Values estimated by a neural network for known or invented materials (not simulated directly).

According to ML-PBEsol+U, Sr2SeO4 [I4/mmm] has a strongest infrared line of 274 cm-1.
According to ML-r²SCAN, AgMg3Ca2Sr3F20 [P1] has a hole density of states mass of 12 m_e.